Surrogate-model predictions for possibly hypothetical materials:

Na5F4Cl (I4/mmm) by ML-r2SCAN+rVV10 shifted to the HSE06 gap => direct absorption onset at α = 1 μm⁻¹ 7.54 eV
C8H8InF6N4Sb (P-1) by ML-r2SCAN+rVV10 shifted to the HSE06 gap => direct absorption onset at α = 1 μm⁻¹ 4.12 eV
C14H18Br2Ge2Pd (P-1) by ML-r2SCAN+rVV10 shifted to the HSE06 gap => direct absorption onset at α = 1 μm⁻¹ 3.62 eV
Te6H14Ge3N2O6 (P21212) by ML-r2SCAN+rVV10 shifted to the HSE06 gap => direct absorption onset at α = 1 μm⁻¹ 2.41 eV
K4CeBi3Se8 (I-42d) by ML-r2SCAN+rVV10 shifted to the HSE06 gap => direct absorption onset at α = 1 μm⁻¹ 2.82 eV
AuInF6 (Pc) by ML-r2SCAN shifted to the HSE06 gap => direct absorption onset at α = 1 μm⁻¹ 3.98 eV
Ni14CdVO16 (P4/mmm) by ML-r2SCAN+U shifted to the HSE06 gap => direct absorption onset at α = 1 μm⁻¹ 2.97 eV
Cs2RbGd2Br9 (P4/ncc) by ML-r2SCAN shifted to the HSE06 gap with spin–orbit coupling => direct absorption onset at α = 1 μm⁻¹ 4.63 eV
Na2LaBiO4 (P21) by ML-r2SCAN shifted to the HSE06 gap => direct absorption onset at α = 1 μm⁻¹ 3.57 eV
KInPo2 (I4/mcm) by ML-r2SCAN shifted to the HSE06 gap with spin–orbit coupling => direct absorption onset at α = 1 μm⁻¹ 1.28 eV
SnMn(CO3)F2 (P63/m) by ML-r2SCAN+U shifted to the HSE06 gap => direct absorption onset at α = 1 μm⁻¹ 4.96 eV
Si11H11F2PO3 (P21) by ML-r2SCAN+rVV10 shifted to the HSE06 gap => direct absorption onset at α = 1 μm⁻¹ 3.83 eV
TiSi2N4 (I-42d) by ML-r2SCAN shifted to the HSE06 gap => direct absorption onset at α = 1 μm⁻¹ 3.70 eV
CsBeV2S4 (C2/c) by ML-r2SCAN shifted to the HSE06 gap => direct absorption onset at α = 1 μm⁻¹ 1.34 eV
Ho2LuAu3O9 (Pnma) by ML-r2SCAN+U shifted to the HSE06 gap => direct absorption onset at α = 1 μm⁻¹ 3.41 eV
SrMg5As4 (P4/nmm) by ML-r2SCAN shifted to the HSE06 gap => direct absorption onset at α = 1 μm⁻¹ 2.06 eV
Ba2MnPtO6 (C2/m) by ML-r2SCAN+U shifted to the HSE06 gap => direct absorption onset at α = 1 μm⁻¹ 2.40 eV
Ba2Na6Zr3Hg4F30 (P21) by ML-r2SCAN shifted to the HSE06 gap => direct absorption onset at α = 1 μm⁻¹ 5.67 eV
NdTmS3 (P21/m) by ML-r2SCAN shifted to the HSE06 gap => direct absorption onset at α = 1 μm⁻¹ 2.36 eV
ZnSiAsP (P-1) by ML-r2SCAN+rVV10 shifted to the HSE06 gap => direct absorption onset at α = 1 μm⁻¹ 2.54 eV
Ni2ZnTi3(PO4)6 (P1) by ML-r2SCAN+U shifted to the HSE06 gap => direct absorption onset at α = 1 μm⁻¹ 4.19 eV
MgPd5(V2O7)4 (P-1) by ML-r2SCAN+U shifted to the HSE06 gap => direct absorption onset at α = 1 μm⁻¹ 1.89 eV
N14H6Te4 (C2/c) by ML-r2SCAN+rVV10 shifted to the HSE06 gap => direct absorption onset at α = 1 μm⁻¹ 2.94 eV
Ag3NO4 (I-42m) by ML-r2SCAN shifted to the HSE06 gap => direct absorption onset at α = 1 μm⁻¹ 2.31 eV
PdC3O9 (C2/c) by ML-r2SCAN shifted to the HSE06 gap => direct absorption onset at α = 1 μm⁻¹ 2.48 eV
C12H18CdN2O6 (C2/c) by ML-r2SCAN shifted to the HSE06 gap => direct absorption onset at α = 1 μm⁻¹ 5.63 eV
Na2(NH3)2Si12H12 (P-3m1) by ML-r2SCAN+rVV10 shifted to the HSE06 gap => direct absorption onset at α = 1 μm⁻¹ 3.22 eV
Ba2LaAgTi4O12 (Amm2) by ML-r2SCAN shifted to the HSE06 gap => direct absorption onset at α = 1 μm⁻¹ 3.71 eV
Rb2Se3 (Cmc21) by ML-r2SCAN+rVV10 shifted to the HSE06 gap => direct absorption onset at α = 1 μm⁻¹ 1.65 eV
C10H16ClO (P21) by ML-r2SCAN+rVV10 shifted to the HSE06 gap => direct absorption onset at α = 1 μm⁻¹ 5.04 eV
C13H11NOSe (P-1) by ML-r2SCAN+rVV10 shifted to the HSE06 gap => direct absorption onset at α = 1 μm⁻¹ 3.03 eV
Rb2NaMn2Mo5F22 (C2) by ML-r2SCAN+U shifted to the HSE06 gap => direct absorption onset at α = 1 μm⁻¹ 4.05 eV